Surrogate-model predictions

Within surrogate r²SCAN+rVV10, a Ru(101̄1) (P6₃/mmc)/Ca₂SnO₄(101) (Pbam) junction (remark: this method failed a lab check: work of separation) is found to have a work of separation of 1.54 J/m². a NbTe₄(110) (P4/mcc)/ZnF₂(110) (P4₂/mnm) junction was studied in surrogate r²SCAN+rVV10 (remark: this method failed a lab check: work of separation), where its work of separation equals 0.29 J/m². Within surrogate r²SCAN+rVV10, a MoO₂(101̄) (P2₁/c)/SmRh(110) (Pm3̄m) junction is found to have a work of separation of 2.64 J/m². Within surrogate r²SCAN+rVV10, a Ba₂CaWO₆(001) (I4/m)/CsCl(110) (Pm3̄m) junction is found to have a work of separation of 0.49 J/m². a RbO(011) (Immm)/RbTbSe₂(101̄4) (R3̄m) junction was studied in surrogate r²SCAN+rVV10, where its work of separation equals 0.5 J/m². Within surrogate r²SCAN+rVV10, a Ni(110) (Fm3̄m)/TaSb₂(101̄) (C2/m) junction is found to have a work of separation of 2.45 J/m². a Ni₅Ge₃(100) (C2)/YPtSb(100) (F4̄3m) junction was studied in surrogate r²SCAN+rVV10 (remark: this method failed a lab check: work of separation), where its work of separation equals 2.6 J/m². a Fe(110) (Im3̄m)/TlCl(110) (Pm3̄m) junction was studied in surrogate r²SCAN+rVV10 (remark: this method failed a lab check: work of separation), where its work of separation equals 1.08 J/m². Within surrogate r²SCAN+rVV10, the Ga(010)–V₂C(110) interface (remark: this method has passed no lab check, and failed one on pairs that react) is found to have a work of separation of 3.29 J/m². Within surrogate r²SCAN+rVV10, a Cr₃C₂(001) (Pnma)/InAs(100) (F4̄3m) junction (remark: this method failed a lab check: work of separation) is found to have a work of separation of 2.77 J/m². a Hf₅Si₃(0001) (P6₃/mcm)/Ti(0001) (P6₃/mmc) junction was studied in surrogate r²SCAN+rVV10, where its work of separation equals 4.23 J/m². Within surrogate r²SCAN+rVV10, Pm-3m TbMg(100) on C2/m As2Te3(001) (remark: this method failed a lab check: work of separation) is found to have a work of separation of 2.97 J/m². Fm-3m Ag(110) on Fm-3m PbTe(111) was studied in surrogate r²SCAN+rVV10 (remark: this method failed a lab check: work of separation), where its work of separation equals 0.89 J/m². Within surrogate r²SCAN+rVV10, I41md NbP(001) on Fm-3m LaTe(100) is found to have a work of separation of 2.32 J/m². Within surrogate r²SCAN+rVV10, a CuI(110) (F4̄3m)/MgF₂(110) (P4₂/mnm) junction is found to have a work of separation of 0.21 J/m². Within surrogate r²SCAN+rVV10, P63/mmc Re(0001) on C2/m CoGe(100) is found to have a work of separation of 4.08 J/m².